In place of calculations or measurements, all entries below give a machine-learned model's estimate of what the named method would yield. Some random noise has been added.

For the RuAl(110)/α-MoB-type WB(112) interface with 11.7 Cl atoms per square nanometre (remark: this method has passed no lab check, and failed one on pairs that react), the impurity-modified work of separation at the ML-estimated r2SCAN+rVV10 level of theory is 1.3 J m⁻².
We report the ML-estimated r2SCAN+rVV10 work of separation for Pt(001) on rutile-type RuO2(101) with Zr at an areal density of 7.5 nm^-2 trapped beneath the film (remark: this method has passed no lab check, and failed one on pairs that react) as about 2.9 J m⁻².
[ML-estimated DFT (r2SCAN)] The interfacial segregation energy (energy at the preferred interface site, taking the semiconductor interior as zero) for Al on the Si sublattice at the interface between HfRh3 and Si(110) (remark: an idealized interface) is -1.93 eV.
The ML-estimated hybrid DFT (HSE06) data give the binding energy (positive if they attract) (between neutral defects) for scandium-site bismuth neighboring an oxygen-site vacancy in cubic O3Sc2 as 1.49 eV.
ML-estimated hybrid DFT (HSE06) predicts the interstitial trapping energy (energy before capture minus energy after, neutral charge states throughout) for interstitial Ag held at a monovacancy with three In substituted in its first shell in diamond-cubic germanium (Fd-3m) to be about 2.2 eV.
Here the binding energy (positive if they attract) (between neutral defects) for the phosphorus-platinum pair (P_O–Pt_Si) in hafnon (hafnium orthosilicate) is given by ML-estimated hybrid DFT (HSE06) as 3.99 eV.
Property: binding energy (positive if they attract) (between neutral defects); system: a Bi–vacancy defect pair (Bi_Hf–V_Zr) in HZO (HfZrO4) (Pc, ordered mixed crystal); ML-estimated hybrid DFT (HSE06) value: about 3.2 eV.
The value we adopt for the ML-estimated DFT (r2SCAN) segregation energy per dopant atom of interstitial vanadium at the SiGe(110) face beneath a layer of Ir (remark: an idealized interface) is about -2.2 eV.
At the ML-estimated r2SCAN+rVV10 level, the relaxed interfacial work of separation for the interface between Sb(0001) and HfO2(-111) (baddeleyite type) containing 3.8e14 atoms/cm² of Cl (remark: this method failed a lab check: a work of adhesion's change between two substrates) is 0.25 J m⁻².
If ML-estimated DFT (r2SCAN) is used for a single Cu interstitial at the interface between Yb and Si(110) (remark: an idealized interface), the resulting dopant segregation energy (positive if the dopant prefers the semiconductor interior to every interface site) is -1.97 eV.
For the relaxed interfacial work of separation of rutile-type SnO2(110) covered first with Cl at an areal density of 5.8 nm^-2 and then with Pd(001) (remark: this method failed a lab check: a work of adhesion's change between two substrates), ML-estimated r2SCAN+rVV10 yields about 0.7 J m⁻².
The ML-estimated hybrid DFT (HSE06) prediction for the association energy (positive if bound) for neutral defects of the Br-C pair (Br_N–C_N) in wurtzite aluminum nitride is about 4.8 eV.
Evaluating the segregation energy (energy change on moving the dopant from inside the semiconductor to its most stable interface site) for Zr at an interstitial site sitting between the Rh2Sb (relaxed from COD 7222905) film and the Si(001) surface (remark: an idealized interface) with ML-estimated DFT (r2SCAN) gives about -2.76 eV.
We consider F$_{C}$–Te$_{C}$ in zincblende SiC, for which the ML-estimated hybrid DFT (HSE06) pairing energy (neutral defects, positive means attraction) is about 1.43 eV.
Property: defect-defect binding energy; system: Si substituting for Mo and C occupying one Mo site on neighbouring sites in MoS2 monolayer (remark: all defects neutral); ML-estimated hybrid DFT (HSE06) value: 0.9 eV.
Evaluating the work of separation (relaxed separated slabs minus the joined interface, per unit area, with the impurity on its preferred side) for the CoAl(110)/rhombohedral MoB2-type MoB2(10-14) stack with 11.4 O atoms per square nanometre between the layers (remark: this method has passed no lab check, and failed one on pairs that react) with ML-estimated r2SCAN+rVV10 gives 1.14 J m⁻².
